Estimated by a model fitted to DFT

crystal; symmetry; system; theory; remark; result
diamond cubic Si; Fd-3m; V_Si-Na_i pair; estimated HSE06; shallow levels aren't counted; charge transition level (-1/-2) below the conduction band minimum 0.14 eV
monoclinic ZrO2; -; Hf_Zr substitution paired with Zn substituting for Zr; ML-predicted HSE06; shallow levels aren't counted; 0/-1 ionization level above the VBM 1.19 eV
zinc-blende GaSb; -; N atom at an interstitial site beside Ga in place of one Sb atom; estimated HSE06; -; binding energy associated with Ga_Sb(0) + N_i(+1) → Ga_Sb–N_i(+1) 1.21 eV
crystalline InGaZnO4, with Ga and Zn ordered in rows; -; nearest-neighbour pair of a single Be atom replacing Zn and a single Al atom replacing Ga; ML-estimated HSE06; -; binding energy, neutral complex from neutral partners -0.01 eV
corundum (Al2O3); -; nearest-neighbor pair of a missing Al atom and C at an O site; ML-predicted HSE06; shallow levels aren't counted; location of ε(-3/-4) above the valence band edge 5.44 eV
monoclinic HfO2; -; complex of nickel on the hafnium site and a Li_i interstitial; surrogate HSE06; shallow levels aren't counted; ε(-1/-2) above the valence band maximum 4.73 eV
Hf0.5Zr0.5O2 in hafnia's polar orthorhombic form, with Hf and Zr in alternate (001) planes; -; carbon substituting for oxygen beside a beryllium atom occupying a zirconium site; ML-predicted HSE06; -; energy gain upon Be_Zr(-2) + C_O(-2) → Be_Zr–C_O(-4) -0.62 eV
rutile GeO2; -; substitutional Cu on the Ge sublattice next to an extra, interstitial Be atom; ML-HSE06; -; energy gain upon Cu_Ge(-2) + Be_i(+2) → Cu_Ge–Be_i(0) 2.71 eV